# ML estimates for real and hypothetical materials

β-In₀.₂₅Al₀.₇₅GaO₃–β-Al₁.₅In₀.₂₅Ga₀.₂₅O₃ heterointerface, pseudomorphic on β-Al₂O₃(2̄01)
functional: an ML model of a dielectric-dependent hybrid with spin–orbit coupling
remark: this method failed a lab check
hole barrier from the first layer into the second: 0.2 eV

melt-quenched amorphous Ga₁₁Sb₃₃Se₄₃S₁₃ (at.%)
functional: ML-r²SCAN+rVV10
remark: a learned potential made the glass
density: 5.0 g/cm³

Al0.125Ga0.875As/In0.5Al0.4375Ga0.0625P on In0.1875Al0.8125P(001)
functional: ML-HSE06 with spin–orbit coupling
remark: this method failed a lab check
hole barrier from the first layer into the second: 0.7 eV

amorphous Si39Al33Y28 oxynitride with 7% N
functional: ML-HSE06
remark: a learned potential made the glass
estimated gap with tail states: 5.0 eV

Sr(111) on YSi(010) (CrB structure)
functional: ML-r²SCAN+rVV10
remark: this method failed a lab check
work of separation: 1.1 J/m²

Na2ThPuSe4 (space group P2/m)
functional: ML-r²SCAN+rVV10
energy of formation: -1.8 eV/atom

Al₀.₈₇₅In₀.₁₂₅N–In₀.₂₅Al₀.₁₂₅Ga₀.₆₂₅N heterointerface, pseudomorphic on ZnO(0001)
functional: ML-HSE06 with spin–orbit coupling
remark: this method failed a lab check
electron barrier from the first layer into the second: -1.1 eV

Sr6Ca3Gd4Zr4O23 (space group P-3m1), interstitial Ca
functional: ML-r²SCAN with HSE06 band edges
remark: further charges may be stable
transition level above valence band (+1/0): 4.7 eV